Estimated by a model fitted to DFT

4H-CSi, tellurium-for-carbon substitution complexed with a vanadium-for-silicon substitution
functional: ML-predicted HSE06
remark: shallow levels aren't counted
ε(2+/3+) − E$_v$: 0.27 eV

wurtzite GaN, Mn on Ga's site next to Sb on Ga's site
functional: surrogate HSE06
remark: shallow levels aren't counted
+2/+1 ionization level above the VBM: 0.82 eV

wurtzite ZnO, interstitial Fe next to interstitial Zn
functional: ML-estimated HSE06
binding energy of the neutral pair: 0.45 eV

alpha-quartz SiO2, Al_Si-N_O pair
functional: ML-HSE06
remark: shallow levels aren't counted
transition level for +2/+1 relative to the VBM: 0.9 eV

silicon, substitutional Te on the Si site immediately neighbouring an extra Cr atom between lattice sites
functional: surrogate HSE06
neutral-state association energy: 0.75 eV

zinc-blende InP, nearest-neighbour configuration of the H interstitial and a single Zr atom replacing In
functional: ML-HSE06
binding energy of the pair in charge state 0: 0.79 eV

wurtzite AlN, complex of the Sc_Al substitutional defect and a single Y atom replacing Al at nearest-neighbour separation
functional: estimated HSE06
remark: shallow levels aren't counted
thermodynamic 0/-1 level above the valence band: 5.48 eV

GaSb (space group F-43m), vacancy-assisted Y on Ga sites (with V_Ga) [-1], zinc-blende
functional: ML-predicted r2SCAN
long-range migration barrier: 1.89 eV

cubic BAs, La in place of one B atom paired with a N interstitial
functional: surrogate HSE06
binding energy for E_F pinned at the valence band's top: 0.59 eV

Al2O3, interstitial Co atoms carrying total charge +3, θ-phase
functional: ML-r2SCAN
activation energy for migration: 1.37 eV

beta-Ga2O3 (space group C2/m), single Sc atom replacing Ga in the first coordination shell of substitutional In on the Ga site
functional: ML-estimated HSE06
binding energy (positive if they attract) (In_Ga(0) + Sc_Ga(0) → In_Ga–Sc_Ga(0)): 0.01 eV

Rh (space group Fm-3m), Hf_Rh with a neighbouring V_Rh, fcc
functional: estimated r2SCAN
migration barrier: 1.92 eV

monoclinic ZrO2, Ge substituting for Zr adjacent to the In-on-Zr substitution
functional: ML-estimated HSE06
charge-conserving binding energy for Ge_Zr(+1) + In_Zr(+1) → Ge_Zr–In_Zr(+2): 0.27 eV

Mo (space group Im-3m), vacancy-mediated calcium diffusion, bcc, on Mo's site, paired with a vacancy of Mo
functional: surrogate r2SCAN
activation energy for migration: 1.65 eV

rutile GeO2, interstitial S in the +4 charge state
functional: ML-estimated HSE06
long-range migration barrier: 2.29 eV

Ge (space group Fd-3m), oxygen migration by the vacancy mechanism, diamond-cubic, on Ge's site, paired with a vacancy of Ge, charge -1
functional: ML-estimated r2SCAN
diffusion barrier: 1.17 eV